V₄Cu₃LaO₁₂ (Im3̄), (211) surface plane by ML-r²SCAN → surface energy per unit area 1.09 J m-2
interface between Ni₂B and Ge(110) by ML-r2SCAN with HSE06 band edges (remark: this method failed a lab check) → electron barrier height 0.52 eV
Ba3Sr2Ge3W2 (C2), Ba and Ge on each other's sites, charge: 0 by ML-r²SCAN → swap energy ΔE_swap for two nearby atoms 2.91 eV
Mo₂C(010)/BP(110) Schottky contact by ML-r2SCAN+rVV10 with HSE06 band edges (remark: this method failed a lab check) → electron barrier height 1.36 eV
amorphous Ba₃₀Te₇₀ by ML-r2SCAN with HSE06's shift (remark: a learned potential made the glass; this method failed a lab check) → predicted E_Tauc 1.44 eV
Pnma YAlO3(100) on Pbcn MgNb2O6(010), fit 2 by ML-r2SCAN+rVV10 with HSE06 band edges → valence-band edge of YAlO₃ above that of MgNb₂O₆ 0.21 eV
Y0.5Bi0.5ScO3/Ba0.5Ca0.5Zr0.25Hf0.75O3 on Ba0.5Ca0.5Zr0.25Hf0.75O3(001) by an ML model of a dielectric-dependent hybrid+SOC (remark: this method failed a lab check) → valence-band edge of Y₀.₅Bi₀.₅ScO₃ above that of Ba₀.₅Ca₀.₅Zr₀.₂₅Hf₀.₇₅O₃ 1.25 eV
W₇Ti (I4/mmm) by ML-r²SCAN → plasma frequency 5.85 eV